Values estimated by a neural network

HfMoCr in #74, (010) surface plane by ML-BEEF-vdW, on RPBE's structures -> E$_{ads}$(Cl) from BEEF-vdW -2.61 eV